Estimates only: a machine-learned model predicted what each named method would give, and no value below is a calculation or measurement. Some random noise has been added.

The segregation energy (dopant energy at the best interface site minus that inside the semiconductor) obtained with ML-predicted r2SCAN for the Ti interstitial at the buried interface of amorphous AlO1.29N0.14-covered Si(001) (remark: an idealized interface; a learned potential made the glass) is about -0.1 eV.
With exchange and correlation described by ML-predicted r2SCAN+rVV10, the relaxed work of separation for C40-type TaSi2(11-21) coated with CuZn(110), with a sheet density of 7.8e14 S atoms per cm² at the boundary (remark: this method has passed no lab check, and failed one on pairs that react) is 1.1 J/m2.
ML-predicted r2SCAN | interstitial Na where Mo3P (relaxed from COD 4333614) meets Si(111) (remark: an idealized interface) | dopant segregation energy (positive if the dopant prefers the semiconductor interior to every interface site) | about -1.0 eV
The value we adopt for the ML-predicted HSE06 trap binding energy (last interstitial only, all species neutral, positive if trapped) of the defect in silicon made by adding interstitial Nb to a complex of one vacancy and two Be on adjoining lattice sites is 2.60 eV.
Q: What is the ML-predicted HSE06 pair binding strength (energy by which the neutral pair lies below its separate neutral constituents) for the nearest-neighbour pair of an interstitial Cr atom and Ga occupying one Ge site in SiGe, ordered as zinc blende (the real alloy is random)? A: about 1.4 eV.
Property: segregation energy (minimum dopant energy over interface sites minus its energy within the semiconductor); system: one Ni atom in an interstitial position at the boundary between Si(001) and a film of RhSb (relaxed from COD 9009911) (remark: an idealized interface); ML-predicted r2SCAN value: about -1.9 eV.
ML-predicted r2SCAN segregation energy (minimum dopant energy over interface sites minus its energy within the semiconductor) for one F atom in an interstitial position sitting between the Au3Cu (relaxed from COD 1510492) film and the Si(001) surface (remark: an idealized interface): about -0.33 eV.
The ML-predicted r2SCAN number for the segregation energy (energy change on moving the dopant from inside the semiconductor to its most stable interface site) of N at an interstitial site at an interface site in the Mo3Ge (A15)/SiGe(110) stack (remark: an idealized interface) is -1.6 eV.
Method: ML-predicted r2SCAN; property: impurity-modified work of separation; structure: the Rh(001)/rutile-type SnO2(110) interface with 0.62 ML of Mg (remark: not checked against measurements); value: 2.07 J/m2.
The ML-predicted HSE06 value of the pair binding energy (energy of the isolated neutral defects minus that of the neutral pair) for the C-on-W substitution with the Au_i defect as its nearest neighbour in bulk 2H-WS2 is 1.6 eV.
The ML-predicted HSE06 binding energy (neutral pair relative to its separate neutral parts, positive if bound) for a complex of Be at a site normally held by Ge and the Na_Ge substitutional defect at nearest-neighbour separation in SiGe, ordered as zinc blende (the real alloy is random) is 1.32 eV.
The ML-predicted r2SCAN value of the segregation energy per atom (most stable interface position minus a position inside the semiconductor) for interstitial Au in the interfacial region of Ti2N/Ge(111) (remark: an idealized interface) is -1.70 eV.
